ML-r2SCAN+U predicts that ZnFe₂Ta₂O₈(OH)₂ (P2₁/c) has a B0 of 131 GPa. ML-DFT-r2SCAN gives HgIn₂As₂S (Cm) a G-modulus of 22.7 GPa. an ML model of a dielectric-dependent hybrid + SOC predicts that the junction between KTaO₃ and CaZrO₃, strained to GdScO₃ (001) (remark: this method failed a lab check) has a conduction band step from KTaO₃ to CaZrO₃ of 2.17 eV. ML-DFT-r2SCAN gives OsMg in contact with a-Al₂O₃ (remark: a learned potential made the glass) a work of separation W_sep without relaxation of 1.89 J/m^2. an ML model of a dielectric-dependent hybrid + SOC gives BiScO3/CaHfO3 on KTaO3(001) (remark: this method failed a lab check) a conduction band step from BiScO₃ to CaHfO₃ of 1.95 eV. ML-DFT-r2SCAN predicts that the (107) surface of Mo2Si5 (I4/mmm) has a r²SCAN ΔE_ads(F) of -1.18 eV. ML-DFT-r2SCAN gives Ti₅Bi (Cmmm) an electron-phonon resistivity at 300 K of 121 μΩ·cm. ML-DFT-HSE06 predicts that TaH6C2O2Br3 (P-1) has an estimated band gap Eg of 3.70 eV. ML-DFT-r2SCAN predicts that Ba₂Ti₃O₈(3 1 -1) surface (C2/m) (from the bulk band edges) has an ionization potential (IP) of 5.89 eV. ML-DFT-r2SCAN predicts that Sc2TeO6 (P42/mnm) has an ε_inf of 4.16. ML-HSEsol gives Mg₁₁Cd₄GeTe₁₆ (I-42m) an estimated band gap Eg of 1.60 eV. an ML model of the study of adsorption in HSE06 (starting from r2SCAN's structures) predicts that the (131) surface of CoNi9 (Cmcm) has a CO adsorption energy (HSE06) of -1.81 eV.